Surrogate-model predictions

We ran ML-estimated r²SCAN+rVV10 on cubic YZn (100)/tetragonal Mo2N (001) and found that its work of separation is 2.92 J/m².

We ran ML-estimated r²SCAN+rVV10 on TaN (10-10) (P-6m2)/orthorhombic SrZnO2 (100) (remark: this method failed a lab check: work of separation) and found that its work of separation is 1.05 J/m².

When tetragonal MoO2 (101)/cubic CoAl (100) is calculated with ML-estimated r²SCAN+rVV10, the work of separation is 3.81 J/m².

When Fm-3m Pb(100) on Fm-3m NiSi2(110) is calculated with ML-estimated r²SCAN+rVV10, the work of separation is 1.13 J/m².

We ran ML-estimated r²SCAN+rVV10 on tetragonal MnGa (001)/tetragonal Zr3Te (110) and found that its work of separation is 3.71 J/m².

We ran ML-estimated r²SCAN+rVV10 on cubic LaMg2 (100)/cubic YH2 (110) and found that its work of separation is 1.71 J/m².

When trigonal SrMg2N2 (0001)/SnSe (100) (Pnma) is calculated with ML-estimated r²SCAN+rVV10, the work of separation is 0.63 J/m².

When L12 ScRh3 (110)/Co2Si-type Ni2Ge (100) is calculated with ML-estimated r²SCAN+rVV10, the work of separation is 4.16 J/m².

When R-3m RbLaO2(0001) on R-3m CdCl2(0001) is calculated with ML-estimated r²SCAN+rVV10, the work of separation is 0.2 J/m².

When trigonal Ni2In3 (01-11)/cubic YH2 (111) is calculated with ML-estimated r²SCAN+rVV10, the work of separation is 1.51 J/m².

We ran ML-estimated r²SCAN+rVV10 on Cmcm Pd3S(110) on F-43m TiPtSn(110) (remark: this method failed a lab check: work of separation) and found that its work of separation is 3.07 J/m².

When tetragonal Nb5Te4 (110)/tetragonal Hf2Ge (211) is calculated with ML-estimated r²SCAN+rVV10, the work of separation is 1.67 J/m².

When rhombohedral BaSnF6 (01-12)/orthorhombic K2Se3 (110) is calculated with ML-estimated r²SCAN+rVV10, the work of separation is 0.57 J/m².

When tetragonal TiAl (001)/A15 W (100) is calculated with ML-estimated r²SCAN+rVV10, the work of separation is 5.4 J/m².

When CuAu(101) on W-ended WC(0001) (tungsten carbide structure) is calculated with ML-estimated r²SCAN+rVV10 (remark: this method has passed no lab check, and failed one on pairs that react), the work of separation is 3.92 J/m².

When Al3Sc (111) deposited on CuAl2-type Mo2B (101) is calculated with ML-estimated r²SCAN+rVV10 (remark: this method has passed no lab check, and failed one on pairs that react), the work of separation is 3.6 J/m².

When hexagonal Cd (0001)/cubic CoGa (110) is calculated with ML-estimated r²SCAN+rVV10, the work of separation is 1.83 J/m².

We ran ML-estimated r²SCAN+rVV10 on tetragonal NbAs (001)/hexagonal Nb3Se4 (10-10) and found that its work of separation is 2.68 J/m².

We ran ML-estimated r²SCAN+rVV10 on CuPd (110) deposited on fluorite-type CeO2 (110) (remark: this method failed a lab check: a work of adhesion's change between two substrates) and found that its work of separation is 1.55 J/m².

When orthorhombic SrSnO3 (010)/tetragonal ZnGa2Se4 (100) is calculated with ML-estimated r²SCAN+rVV10, the work of separation is 0.38 J/m².

We ran ML-estimated r²SCAN+rVV10 on Fm-3m Cu(111) on Pnma Ni2Ge(101) and found that its work of separation is 3.05 J/m².

When cubic PtSn2 (111)/TiAl3-type NbGa3 (101) is calculated with ML-estimated r²SCAN+rVV10, the work of separation is 1.91 J/m².

We ran ML-estimated r²SCAN+rVV10 on hexagonal Mg (0001)/monoclinic MoO2 (100) and found that its work of separation is 1.88 J/m².

We ran ML-estimated r²SCAN+rVV10 on CrB-type TaB (111)/D8m W5Si3 (110) and found that its work of separation is 4.65 J/m².